Surrogate-model predictions

A N interstitial defect next to an Au dopant on a C site in 4H-SiC was studied in estimated DFT-HSE06, where its binding energy (positive if they attract) (Fermi level at the conduction band's bottom) equals 0.03 eV. Within ML-DFT-HSE06, a Mn dopant on a Hf site next to a C dopant on an O site in HfZrO$_4$ (Pc, #7) (ordered alloy) is found to have a binding energy (positive if they attract) (C_O(+4) + Mn_Hf(-2) → C_O–Mn_Hf(+2)) of 3.33 eV. Within ML-estimated DFT-HSE06, Ag on Si's site next to interstitial O in diamond cubic Si (Fd-3m) is found to have a binding energy (positive if they attract) (Ag_Si(-1) + O_i(0) → Ag_Si–O_i(-1)) of 0.5 eV. Zr on the O site next to a Ta dopant on a Zr site in monoclinic ZrO$_2$ (P2$_1$/c, #14) was studied in estimated DFT-HSE06, where its binding energy (positive if they attract) (between neutral defects) equals 1.21 eV. Within ML-predicted DFT-HSE06, an O interstitial next to a Li interstitial defect in beta-Ga$_2$O$_3$ (C2/m, #12) is found to have a binding energy (positive if they attract) (between neutral defects) of 1.56 eV. Be on Al's site next to Mg on Al's site in α-Al2O3 (R-3c) was studied in ML-predicted DFT-HSE06, where its binding energy (positive if they attract) (Be_Al(+1) + Mg_Al(-1) → Be_Al–Mg_Al(0)) equals 0.75 eV. Within surrogate DFT-HSE06, Li on Zn's site next to interstitial K in wurtzite ZnO (P63mc) is found to have a binding energy (positive if they attract) (Li_Zn(-1) + K_i(+1) → Li_Zn–K_i(0)) of 0.85 eV. Within ML-predicted DFT-HSE06, In on Zn's site next to interstitial Mn in ZnTe (F-43m) is found to have a binding energy (positive if they attract) (between neutral defects) of 0.61 eV. A Zn dopant on an Al site next to a Si dopant on a N site in wurtzite AlN (P6$_3$mc, #186) was studied in ML-DFT-HSE06, where its binding energy (positive if they attract) (Si_N(+5) + Zn_Al(0) → Si_N–Zn_Al(+5)) equals 3.65 eV. A Be dopant on a Cd site next to an Ag dopant on a Cd site in zinc-blende CdTe (F$\bar{4}$3m, #216) was studied in ML-estimated DFT-HSE06, where its binding energy (positive if they attract) (Fermi level at mid-gap) equals 0.05 eV. Within ML-predicted DFT-HSE06, a Cu interstitial defect next to a Ta dopant on a Hf site in monoclinic HfO$_2$ (P2$_1$/c, #14) is found to have a binding energy (positive if they attract) (Ta_Hf(+1) + Cu_i(+1) → Ta_Hf–Cu_i(+2)) of -0.05 eV. A Te dopant on a Se site next to a N dopant on a Se site in zinc-blende ZnSe was studied in ML-estimated DFT-HSE06, where its binding energy (positive if they attract) (N_Se(-1) + Te_Se(+2) → N_Se–Te_Se(+1)) equals 1.16 eV. Sr on Ga's site next to a vacancy of Ga in zinc-blende GaAs (F-43m) was studied in surrogate DFT-HSE06, where its binding energy (positive if they attract) (Sr_Ga(-1) + v_Ga(-2) → Sr_Ga–v_Ga(-3)) equals 0.22 eV. Within estimated DFT-HSE06, Bi on C's site next to N on C's site in C (Fd-3m) is found to have a binding energy (positive if they attract) (Bi_C(-1) + N_C(-1) → Bi_C–N_C(-2)) of 2.22 eV. Within ML-DFT-HSE06, a Nb dopant on a Mg site next to a Mn dopant on a Mg site in rock-salt MgO is found to have a binding energy (positive if they attract) (Fermi level at the valence band's top) of -2.95 eV. A Si dopant on an In site next to a Re dopant on an In site in zinc-blende InP (F$\bar{4}$3m, #216) was studied in ML-DFT-HSE06, where its binding energy (positive if they attract) (Re_In(+2) + Si_In(+1) → Re_In–Si_In(+3)) equals -0.53 eV. Within surrogate DFT-HSE06, a Mn dopant on a Ti site next to an Al dopant on a Ti site in rutile TiO$_2$ is found to have a binding energy (positive if they attract) (between neutral defects) of 0.64 eV. Within ML-DFT-HSE06, a N dopant on a Sb site next to a Mg dopant on a Ga site in cubic GaSb is found to have a binding energy (positive if they attract) (Fermi level at mid-gap) of 0.83 eV. Within surrogate DFT-HSE06, a Mg dopant on a Sc site next to a C dopant on a Sc site in bixbyite Sc$_2$O$_3$ is found to have a binding energy (positive if they attract) (C_Sc(-3) + Mg_Sc(-1) → C_Sc–Mg_Sc(-4)) of -0.28 eV. A W dopant on a Ga site next to a Te dopant on a N site in wurtzite GaN was studied in estimated DFT-HSE06, where its binding energy (positive if they attract) (Te_N(+1) + W_Ga(+2) → Te_N–W_Ga(+3)) equals -0.83 eV. Within surrogate DFT-HSE06, a Nb dopant on a B site next to a C dopant on an As site in cubic BAs (F$\bar{4}$3m, #216) is found to have a binding energy (positive if they attract) (Fermi level at the valence band's top) of 1.63 eV. A Be interstitial defect next to a Ge dopant on an In site in cubic In$_2$O$_3$ was studied in ML-DFT-HSE06, where its binding energy (positive if they attract) (between neutral defects) equals -0.17 eV. Within ML-estimated DFT-HSE06, an Y dopant on a Sn site next to a N dopant on an O site in rutile SnO$_2$ is found to have a binding energy (positive if they attract) (N_O(+4) + Y_Sn(0) → N_O–Y_Sn(+4)) of 2.4 eV. Within ML-estimated DFT-HSE06, a F dopant on an O site next to a B dopant on a Si site in zircon (ZrSiO$_4$) is found to have a binding energy (positive if they attract) (B_Si(-1) + F_O(+1) → B_Si–F_O(0)) of 1.46 eV.